A fitted model's guesses for real and hypothetical materials.

Crystal  Symmetry  System  Functional  Remark  Result
LaAs3O6  Cmc2_1  (010) surface  an ML model of the study of adsorption in HSE06 (starting from r²SCAN's structures)  -  adsorption energy E_ads of CO calculated with the HSE06 hybrid functional -0.15 eV
Y6SrS5  C2/m  -  ML-r²SCAN  -  formation enthalpy -1.97 eV/atom
Ca8CuSn2  C2/m  -  ML-r²SCAN  -  Drude plasma frequency 1.79 eV
Sr6In2N  P-1  (011) surface  ML-r²SCAN  -  ΔE_ads(CO) at the r²SCAN level -1.43 eV
BaTiO3/Ba0.5Sr0.5HfO3 on SrZrO3(001)  -  -  an ML model of a dielectric-dependent hybrid + SOC  this method failed a lab check  valence band offset ΔEv (positive if lower in Ba0.5Sr0.5HfO3) 0.89 eV
PbTi15O32  P-4m2  (001) surface, from the bulk band edges  ML-r²SCAN  -  ionization energy 7.23 eV
Rb3TlFeCu2Cl11  P-4  -  ML-HSE  -  predicted energy band gap 1.70 eV
Mo2N(001) (I4_1/amd)/Cu2S(101) (P4_32_12) interface, fit 2  -  -  ML-r²SCAN+rVV10  this method failed a lab check  W_sep 2.17 J/m²
Gd7Ni8BO20  Pmna  -  ML-HSE06, on the structure from r²SCAN+U  -  clamped-ion dielectric permittivity ε(∞) 4.52
Mg2HgTeSe2  P3m1  (11-20) surface  ML-r²SCAN+rVV10  -  ionization energy 5.53 eV
SrFeC  P4/nmm  (100) surface  ML-BEEF-vdW, on RPBE's structures  -  BEEF-vdW-computed energy of adsorption for CH3 0.13 eV
GdTiS3  Pnma  -  ML-r²SCAN+U  without LO-TO splitting  highest phonon wavenumber at q = 0 (without LO–TO splitting) 373 cm^-1
crystalline Hf3RuC4 gate on a-SiO2  -  -  ML-r²SCAN  a learned potential made the glass; this method failed a lab check  effective work function (EWF) 4.12 eV
TlInGa6Cu10Ag6  P4/mmm  -  ML-r²SCAN  -  resistivity ρ at 300 K 9.9 micro-ohm cm
Sr3In4Ga6Te18  C222_1  (010) surface  ML-r²SCAN  -  ionization energy 4.47 eV
carbon (C)  R-3m  dilute F at a substitutional site  ML-r²SCAN+rVV10  -  solution energy relative to the elemental solute 4.14 eV